Values estimated by a neural network for materials that may not exist (not simulated directly)

- Mg2Ge9Pt6O32 (space group Cmmm), temperature: 300: ML-r2SCAN meta-GGA isotopically pure average lattice thermal conductivity at 300 K (r2SCAN, BTE) 24 W/mK
- BaNdAlO$_{4}$ (space group P2$_{1}$2$_{1}$2$_{1}$): ML-r2SCAN+rVV10 isotopically pure average lattice thermal conductivity at 300 K (r2SCAN, BTE) 2.9 W/mK
- GdGaO3 (space group P1), at 300 K: ML-r2SCAN meta-GGA k$_{L}$ (no isotope scattering) 5 W/mK
- Ba$_{4}$Zr$_{2}$Al$_{2}$Se$_{13}$ (space group Pmn2$_{1}$), T = 300 K: ML-r2SCAN+rVV10 k$_{L}$ (no isotope scattering) 0.6 W/mK
- KLiTe (space group P4/nmm): ML-r2SCAN+rVV10 isotopically pure average lattice thermal conductivity at 300 K (r2SCAN, BTE) 2.9 W/mK
- Ge$_{2}$SeO (space group P2$_{1}$/m): ML-r2SCAN+rVV10 isotopically pure average lattice thermal conductivity at 300 K (r2SCAN, BTE) 4 W/mK
- NaCaAsO$_{4}$ (space group Cmcm): ML-r2SCAN meta-GGA isotopically pure average lattice thermal conductivity at 300 K (r2SCAN, BTE) 4 W/mK
- Cs3Zn2CO4F3 (space group P-6c2), at 300 K: ML-r2SCAN meta-GGA k$_{L}$ (no isotope scattering) 0.8 W/mK
- Lu3Hf6W3N17 (space group P21/m), at 300 K: ML-r2SCAN meta-GGA k$_{L}$ (no isotope scattering) 5 W/mK
- Ti18GaH6O41 (space group C2/c), at 300 K: ML-r2SCAN+U+rVV10 k$_{L}$ (no isotope scattering) 4 W/mK
- Rb$_{9}$Ag$_{3}$Sb$_{4}$O$_{12}$ (space group P2$_{1}$), T = 300 K: ML-r2SCAN meta-GGA k$_{L}$ (no isotope scattering) 0.5 W/mK
- La$_{3}$CrO$_{7}$ (space group C222$_{1}$), T = 300 K: ML-r2SCAN meta-GGA k$_{L}$ (no isotope scattering) 2.1 W/mK
- Mg$_{2}$Co$_{3}$SbS$_{8}$ (space group R-3m), T = 300 K: ML-r2SCAN meta-GGA k$_{L}$ (no isotope scattering) 10 W/mK
- Y2TeSe2 (space group R-3m): ML-r2SCAN meta-GGA isotopically pure average lattice thermal conductivity at 300 K (r2SCAN, BTE) 4 W/mK
- Sn$_{2}$(CN$_{2}$)$_{3}$ (space group R-3c): ML-r2SCAN meta-GGA isotopically pure average lattice thermal conductivity at 300 K (r2SCAN, BTE) 2.4 W/mK
- SrCu$_{2}$O$_{2}$ (space group I4$_{1}$/amd), T = 300 K: ML-r2SCAN meta-GGA k$_{L}$ (no isotope scattering) 2.4 W/mK
- SrMn2As2 (space group I4/mmm), at 300 K: ML-r2SCAN meta-GGA k$_{L}$ (no isotope scattering) 3.1 W/mK
- RbAgIn2Te4 (space group C2/c): ML-r2SCAN meta-GGA isotopically pure average lattice thermal conductivity at 300 K (r2SCAN, BTE) 0.32 W/mK
- Ca$_{2}$La$_{3}$AlS$_{2}$O$_{14}$ (space group P2): ML-r2SCAN meta-GGA isotopically pure average lattice thermal conductivity at 300 K (r2SCAN, BTE) 2.0 W/mK
- Rb2SrSnTe4 (space group P21/c), temperature: 300: ML-r2SCAN+rVV10 isotopically pure average lattice thermal conductivity at 300 K (r2SCAN, BTE) 0.3 W/mK
- CsSnTe$_{2}$ (space group P2$_{1}$/c), temperature: 300: ML-r2SCAN+rVV10 isotopically pure average lattice thermal conductivity at 300 K (r2SCAN, BTE) 0.3 W/mK
- Ba$_{3}$Ca$_{3}$Sc$_{2}$Se$_{2}$S$_{7}$ (space group Immm), T = 300 K: ML-r2SCAN+rVV10 k$_{L}$ (no isotope scattering) 2.5 W/mK
- Mg2FePb3F18 (space group R-3), at 300 K: ML-r2SCAN+U k$_{L}$ (no isotope scattering) 2.1 W/mK
- Sr$_{2}$CuAgSb$_{2}$ (space group P-6m2): ML-r2SCAN+rVV10 isotopically pure average lattice thermal conductivity at 300 K (r2SCAN, BTE) 2.7 W/mK